ML-DFT (r2SCAN) gives a (001)-oriented surface of HfMnSnTeO8 in #129 an E_vac − E_VBM of 5.5 eV.
ML-HSE06 + SOC predicts that the In0.4375Al0.5625As–Al0.25Ga0.75As0.4375P0.5625 heterointerface, pseudomorphic on InP(001) (remark: this method failed a lab check) has a valence band step from Al0.25Ga0.75As0.4375P0.5625 to In0.4375Al0.5625As of -0.2 eV.